Surrogate-model predictions

surrogate r2SCAN+rVV10 run on MgAg (110) [Pm-3m]/CuS2 (110) [Pa-3] stack finished: interfacial work of separation = 1.91 J/m2
surrogate r2SCAN+rVV10 run on RuAl (110) [Pm-3m]/RuO2 (101) [P4_2/mnm] stack finished: interfacial work of separation = 3.12 J/m2
surrogate r2SCAN+rVV10 run on PtIn2 (110) [Fm-3m]/ScPdSb (110) [F-43m] stack (remark: this method failed a lab check: work of separation) finished: interfacial work of separation = 2.43 J/m2
surrogate r2SCAN+rVV10 run on NbB (001) [Cmcm]/Cd (10-10) [P6_3/mmc] stack finished: interfacial work of separation = 2.31 J/m2
surrogate r2SCAN+rVV10 run on Er2O2Se (0001) [P-3m1]/Ca2ZnN2 (110) [I4/mmm] stack finished: interfacial work of separation = 0.95 J/m2
surrogate r2SCAN+rVV10 run on CoPt (001) [P4/mmm]/AgCl (100) [Fm-3m] stack (remark: this method failed a lab check: work of separation) finished: interfacial work of separation = 1.34 J/m2
surrogate r2SCAN+rVV10 run on P4/mbm Ta3B2(100) on P63/mmc TiSe(10-10) finished: interfacial work of separation = 2.34 J/m2
surrogate r2SCAN+rVV10 run on Zr3AlN (001) [Cmcm]/LiO (10-12) [P6_3/mmc] stack (remark: this method failed a lab check: work of separation) finished: interfacial work of separation = 6.86 J/m2
surrogate r2SCAN+rVV10 run on PdTe (10-10) [P6_3/mmc]/CuGaSe2 (101) [I-42d] stack (remark: this method failed a lab check: work of separation) finished: interfacial work of separation = 0.46 J/m2
surrogate r2SCAN+rVV10 run on CoSi2 (110)/Cu (001) interface (remark: this method has passed no lab check, and failed one on pairs that react) finished: interfacial work of separation = 3.26 J/m2
surrogate r2SCAN+rVV10 run on GdSb (100) [Fm-3m]/BaSnO3 (110) [Pm-3m] stack (remark: this method failed a lab check: work of separation) finished: interfacial work of separation = 1.74 J/m2
surrogate r2SCAN+rVV10 run on P4/mmm MnIr(112) on Fm-3m TaC(100) finished: interfacial work of separation = 2.89 J/m2
surrogate r2SCAN+rVV10 run on Ba2OTe (001) [P4/nmm]/LuN (100) [Fm-3m] stack finished: interfacial work of separation = 0.42 J/m2
surrogate r2SCAN+rVV10 run on ThN (100) [Fm-3m]/RuO2 (110) [P4_2/mnm] stack finished: interfacial work of separation = 4.65 J/m2
surrogate r2SCAN+rVV10 run on MoC (10−11)/Sn (100) interface (remark: this method has passed no lab check, and failed one on pairs that react) finished: interfacial work of separation = 2.47 J/m2
surrogate r2SCAN+rVV10 run on Im-3m Nb(110) on Pnma YAlO3(100) (remark: this method failed a lab check: work of separation) finished: interfacial work of separation = 1.95 J/m2